Estimates, from a fitted model

For each compound: ML-estimated E_g [eV]; ML-estimated θ_D [K]; ML-estimated heat of formation [eV/atom]; ML-estimated Young modulus [GPa]
cubic Pb₀.₈₃Sr₀.₁₇Se (Fm-3m) 0.61 180 -0.76 65
TmBS₃ 2.79 308 -1.4 82
Mg₂Te₂In₂Se₃ 1.96 185 -0.9 41.9
AgSm₃GeS₇ 2.49 279 -1.6 86
Ag2MoS3.8Se0.2 1.77 172 -0.36 26.4
SrZnSnS₄ 2.86 257 -1.2 51
Gd1.75Sc2.25S6 2.00 325 -2.3 95
K2Zn(GeSe3)2 2.17 180 -0.8 29.9
Cr₃BiS₄Br₄ 1.17 215 -0.8 45.1
Sm3LaO6 4.97 372 -3.8 149
Sr₃S₃ClO₈ 5.40 329 -2.4 63
Sn0.54In0.46Te 0.44 175 -0.33 44.5
CsGa₂AgS₄ 2.82 213 -1.0 39.0
Te₀.₉₄Sn₀.₀₆ 0.30 155 -0.03 37.8
Cu₂Sn₀.₁₅Si₀.₈₅S₃ 2.04 340 -0.54 85
K₁.₂₆₁Sr₀.₉₉₈Ce₀.₀₀₁P₀.₇₄O₄ 5.96 367 -2.8 69
NaLaO₂ 5.24 380 -3.0 111
RbNdMn₂Sb₄Te₁₀ 0.40 167 -0.51 43.4
AlAs0.08P0.92 2.36 516 -0.80 122
Zn₀.₉₇Cd₀.₀₃S 3.57 336 -1.0 86
Na₁.₈Cs₁.₂Bi 0.07 136 -0.50 18.8
OF₀.₂₅H₀.₇₅ 4.10 291 -0.40 19.6
Al₁.₇₅Ga₀.₂₅O₃ 8.08 916 -3.3 373
CoPtGa₂O₄ 1.82 429 -1.6 204
Co3O19Ta7 (P63/m) 3.12 459 -2.7 232
LaZnNO 2.60 388 -1.9 156
TlSb₃Au₃I₁₈Cl 1.32 100.0 -0.26 15.7
CaZr4(PO4)6 5.80 520 -3.1 113
Cs2HfBr6 4.20 122 -2.0 17.6
SrZrV₄GeSe₁₁ 0.35 246 -1.1 70
B₂Se₃ 2.29 204 -0.23 29.6
tetragonal K₂Ti₃O₈ (P4bm) 2.99 455 -3.0 103